Hf(0001) on PtCoO2(11−20) (delafossite structure)
functional: ML-r2SCAN+rVV10
remark: this method failed a lab check
ideal work of separation: 5.18 J/m2

Mo(110) deposited on LiYF4(112)
functional: ML-r2SCAN+rVV10
remark: this method failed a lab check
ideal work of separation: 0.69 J/m2